According to ML-r2SCAN with HSE06's shift, a-Sb-Ge-Te (26 at.% Ge and 20 at.% Te, balance Sb) (remark: a learned potential made the glass; this method failed a lab check) has an estimated Tauc band gap of 0.27 eV. According to ML-r2SCAN with HSE06's shift, amorphous indium tungsten gallium oxide (W/(In+W+Ga) = 0.24, Ga/(In+W+Ga) = 0.13) (remark: a learned potential made the glass; this method failed a lab check) has an estimated Tauc band gap of 3.49 eV. At the ML-r2SCAN with HSE06's shift level, amorphous hafnium silicon yttrium oxide (Hf0.87Si0.07Y0.06O1.97) (remark: a learned potential made the glass; this method failed a lab check) shows an estimated Tauc band gap of 5.55 eV. According to ML-r2SCAN with HSE06's shift, amorphous yttrium scandium titanium oxide (Sc/(Y+Sc+Ti) = 0.45, Ti/(Y+Sc+Ti) = 0.07) (remark: a learned potential made the glass; this method failed a lab check) has an estimated Tauc band gap of 4.72 eV. According to ML-r2SCAN with HSE06's shift, amorphous Zn63Ba37 oxide (remark: a learned potential made the glass; this method failed a lab check) has an estimated Tauc band gap of 2.92 eV. At the ML-r2SCAN with HSE06's shift level, amorphous Si82B18 oxynitride with 50% N (remark: a learned potential made the glass; this method failed a lab check) shows an estimated Tauc band gap of 5.05 eV. According to ML-r2SCAN with HSE06's shift, a-Te-In-Sb (20 at.% In and 14 at.% Sb, balance Te) (remark: a learned potential made the glass; this method failed a lab check) has an estimated Tauc band gap of 0.79 eV. According to ML-r2SCAN with HSE06's shift, amorphous aluminum silicon barium oxide (Si/(Al+Si+Ba) = 0.18, Ba/(Al+Si+Ba) = 0.15) (remark: a learned potential made the glass; this method failed a lab check) has an estimated Tauc band gap of 5.91 eV. At the ML-r2SCAN with HSE06's shift level, a-Se-Ge-As (38 at.% Ge and 20 at.% As, balance Se) (remark: a learned potential made the glass; this method failed a lab check) shows an estimated Tauc band gap of 0.94 eV. At the ML-r2SCAN with HSE06's shift level, a-GeYON (25.6 at.% Ge, 11.5 at.% Y, 52.3 at.% O and 10.7 at.% N) (remark: a learned potential made the glass; this method failed a lab check) shows an estimated Tauc band gap of 4.02 eV. According to ML-r2SCAN with HSE06's shift, a-Sb-Te (36 at.% Te, balance Sb) (remark: a learned potential made the glass; this method failed a lab check) has an estimated Tauc band gap of 0.32 eV. At the ML-r2SCAN with HSE06's shift level, amorphous Zr36Ti31Sr17Si16 oxide (remark: a learned potential made the glass; this method failed a lab check) shows an estimated Tauc band gap of 4.52 eV. According to ML-r2SCAN with HSE06's shift, amorphous Cu50Ti36Co14 oxide (remark: a learned potential made the glass; this method failed a lab check) has an estimated Tauc band gap of 3.66 eV. According to ML-r2SCAN with HSE06's shift, a-Se-Te-Sb (24 at.% Te and 13 at.% Sb, balance Se) (remark: a learned potential made the glass; this method failed a lab check) has an estimated Tauc band gap of 0.89 eV. At the ML-r2SCAN with HSE06's shift level, a-HfPbSrON (28.5 at.% Hf, 8.1 at.% Pb, 6 at.% Sr, 29.8 at.% O and 27.5 at.% N) (remark: a learned potential made the glass; this method failed a lab check) shows an estimated Tauc band gap of 2.87 eV. According to ML-r2SCAN with HSE06's shift, amorphous silicon phosphorus lanthanum oxide (P/(Si+P+La) = 0.3, La/(Si+P+La) = 0.13) (remark: a learned potential made the glass; this method failed a lab check) has an estimated Tauc band gap of 6.82 eV. At the ML-r2SCAN with HSE06's shift level, a-AlSiCaON (17.9 at.% Al, 15.6 at.% Si, 11.2 at.% Ca, 27.7 at.% O and 27.7 at.% N) (remark: a learned potential made the glass; this method failed a lab check) shows an estimated Tauc band gap of 4.68 eV. At the ML-r2SCAN with HSE06's shift level, a-Se-Ge-As-S (11 at.% Ge, 9 at.% As and 4 at.% S, balance Se) (remark: a learned potential made the glass; this method failed a lab check) shows an estimated Tauc band gap of 1.65 eV. At the ML-r2SCAN with HSE06's shift level, amorphous tantalum zinc lutetium oxide (Zn/(Ta+Zn+Lu) = 0.27, Lu/(Ta+Zn+Lu) = 0.26) (remark: a learned potential made the glass; this method failed a lab check) shows an estimated Tauc band gap of 4.79 eV. At the ML-r2SCAN with HSE06's shift level, Ba-La metallic glass (12 at.% La, balance Ba) (remark: a learned potential made the glass; this method failed a lab check) shows an estimated Tauc band gap of 2.14 eV. At the ML-r2SCAN with HSE06's shift level, amorphous zinc silicon zirconium gallium oxide (Si/(Zn+Si+Zr+Ga) = 0.33, Zr/(Zn+Si+Zr+Ga) = 0.23, Ga/(Zn+Si+Zr+Ga) = 0.1) (remark: a learned potential made the glass; this method failed a lab check) shows an estimated Tauc band gap of 5.03 eV. According to ML-r2SCAN with HSE06's shift, amorphous titanium niobium lanthanum oxide (Ti0.77Nb0.19La0.04O2.075) (remark: a learned potential made the glass; this method failed a lab check) has an estimated Tauc band gap of 4.05 eV. According to ML-r2SCAN with HSE06's shift, a-Te-Sb-Ag-Si (27 at.% Sb, 23 at.% Ag and 16 at.% Si, balance Te) (remark: a learned potential made the glass; this method failed a lab check) has an estimated Tauc band gap of 0.36 eV. At the ML-r2SCAN with HSE06's shift level, a-Se-Ge-S-Sn (31 at.% Ge, 25 at.% S and 11 at.% Sn, balance Se) (remark: a learned potential made the glass; this method failed a lab check) shows an estimated Tauc band gap of 1.35 eV. At the ML-r2SCAN with HSE06's shift level, a-Si-Se (46 at.% Se, balance Si) (remark: a learned potential made the glass; this method failed a lab check) shows an estimated Tauc band gap of 1.89 eV. At the ML-r2SCAN with HSE06's shift level, amorphous silicon hafnium boron oxide (Hf/(Si+Hf+B) = 0.4, B/(Si+Hf+B) = 0.06) (remark: a learned potential made the glass; this method failed a lab check) shows an estimated Tauc band gap of 6.11 eV. At the ML-r2SCAN with HSE06's shift level, amorphous silicon boron oxide (Si0.9B0.1O1.95) (remark: a learned potential made the glass; this method failed a lab check) shows an estimated Tauc band gap of 8.18 eV. According to ML-r2SCAN with HSE06's shift, amorphous Y oxynitride with 44% N (remark: a learned potential made the glass; this method failed a lab check) has an estimated Tauc band gap of 2.95 eV. According to ML-r2SCAN with HSE06's shift, a-ZrMgSrON (30.1 at.% Zr, 3.2 at.% Mg, 2.5 at.% Sr, 60.3 at.% O and 3.8 at.% N) (remark: a learned potential made the glass; this method failed a lab check) has an estimated Tauc band gap of 4.28 eV. According to ML-r2SCAN with HSE06's shift, a-As-Te-Ge (27 at.% Te and 16 at.% Ge, balance As) (remark: a learned potential made the glass; this method failed a lab check) has an estimated Tauc band gap of 0.66 eV. According to ML-r2SCAN with HSE06's shift, a-TiAlSiON (28.6 at.% Ti, 7.9 at.% Al, 3.2 at.% Si, 30.2 at.% O and 30.2 at.% N) (remark: a learned potential made the glass; this method failed a lab check) has an estimated Tauc band gap of 3.07 eV. According to ML-r2SCAN with HSE06's shift, a-Se-In-S-Ge (30 at.% In, 8 at.% S and 5 at.% Ge, balance Se) (remark: a learned potential made the glass; this method failed a lab check) has an estimated Tauc band gap of 1.45 eV.